Crystal, Space group, Functional, Result
SnTi2C, "P63/mmc, hexagonal", ML-r2SCAN meta-GGA, shear modulus 98 GPa
Cr4RhSe5, P-6m2, ML-r2SCAN meta-GGA, bulk modulus 85 GPa